{"formula": "Cs2CuAuO2", "sg": "P42/mnm", "xc": "ML-r2SCAN+U", "predicted bandgap [eV]": 1.74}
{"formula": "non-crystalline Fe71P11Te18", "xc": "ML-r2SCAN", "remark": "a learned potential made the glass; the modulus is about 15% above a fully relaxed glass's", "modulus of elasticity [GPa]": 83}
{"formula": "amorphous Si–Al–La–B–O–N (26.5 at.% Si, 6.4 at.% Al, 4.4 at.% La, 2.8 at.% B, 32.9 at.% O and 27 at.% N)", "xc": "ML-r2SCAN with HSE06's shift", "remark": "a learned potential made the glass; this method failed a lab check", "predicted Tauc gap [eV]": 5.01}
{"formula": "HfSiS–1L-GeS interface", "xc": "ML-r2SCAN+rVV10 with HSE06 band edges", "remark": "this method failed a lab check", "Schottky barrier to the conduction band [eV]": 1.54}